# A fitted model's guesses for materials that may not exist (not first-principles results)

With ML-r²SCAN shifted to the HSE06 gap, we obtain for Rb2LiHfOF5 in I4mm a refractive index at 589 nm of 1.56.
Calculations on NaLaSn2Se4 in P2/m with ML-r²SCAN+rVV10 shifted to the HSE06 gap yield a refractive index at 589 nm of 3.76.
Calculations on KTa3O8 in Cmcm with ML-r²SCAN shifted to the HSE06 gap yield a refractive index at 589 nm of 1.98.
With ML-r²SCAN shifted to the HSE06 gap, we obtain for BiScTeO6 in P4_2nm a refractive index at 589 nm of 2.27.
Calculations on Cs2LaGaO4 in P2/m with ML-r²SCAN shifted to the HSE06 gap yield a refractive index at 589 nm of 1.90.
With ML-r²SCAN shifted to the HSE06 gap, we obtain for CuInHfS3 in P21/m a refractive index at 589 nm of 3.36.
Calculations on BaZnB2O5 in C2 with ML-r²SCAN shifted to the HSE06 gap yield a refractive index at 589 nm of 1.69.
Calculations on HAu(IO3)4 in C2 with ML-r²SCAN shifted to the HSE06 gap yield a refractive index at 589 nm of 2.15.
Calculations on Na4Zn7(PO4)6 in Cm with ML-r²SCAN+U shifted to the HSE06 gap yield a refractive index at 589 nm of 1.60.
Calculations on Ba2GaUO6 in Fm-3m with ML-r²SCAN+U shifted to the HSE06 gap yield a refractive index at 589 nm of 2.07.
Calculations on Sr4Ca2S9 in Pbam with ML-r²SCAN+rVV10 shifted to the HSE06 gap yield a refractive index at 589 nm of 2.29.
With ML-r²SCAN shifted to the HSE06 gap, we obtain for MgZnWSO6 in P-1 a refractive index at 589 nm of 2.02.
With ML-r²SCAN shifted to the HSE06 gap, we obtain for Mn6TlC3N6F9 in P-3m1 a refractive index at 589 nm of 1.80.
Calculations on Ba2CaAl2S6 in C2/m with ML-r²SCAN shifted to the HSE06 gap yield a refractive index at 589 nm of 2.19.
With ML-r²SCAN+rVV10 shifted to the HSE06 gap, we obtain for LuSBr in Pmmn a refractive index at 589 nm of 2.23.
Calculations on TaTl3In2PtSe6O3 in C2/c with ML-r²SCAN shifted to the HSE06 gap+SOC yield a refractive index at 589 nm of 3.47.
With ML-r²SCAN+rVV10 shifted to the HSE06 gap, we obtain for Rb2CuCl5 in I4mm a refractive index at 589 nm of 1.196.
With ML-r²SCAN+U shifted to the HSE06 gap, we obtain for Ba3Pt2HfO9 in P63/mmc a refractive index at 589 nm of 2.26.
Calculations on SrTh2Se5 in P2_1/c with ML-r²SCAN+rVV10 shifted to the HSE06 gap yield a refractive index at 589 nm of 3.09.
Calculations on Ba2Cu5F14 in P2_1/c with ML-r²SCAN shifted to the HSE06 gap yield a refractive index at 589 nm of 1.57.
With ML-r²SCAN+rVV10 shifted to the HSE06 gap, we obtain for Fr2InCeSe4 in P213 a refractive index at 589 nm of 2.16.
Calculations on Ca5MgMn2Se8 in P1 with ML-r²SCAN shifted to the HSE06 gap yield a refractive index at 589 nm of 2.47.
Calculations on CoBr3 in Pm-3m with ML-r²SCAN shifted to the HSE06 gap yield a refractive index at 589 nm of 2.87.
Calculations on BaGe(BO3)2 in R-3c with ML-r²SCAN+rVV10 shifted to the HSE06 gap yield a refractive index at 589 nm of 1.75.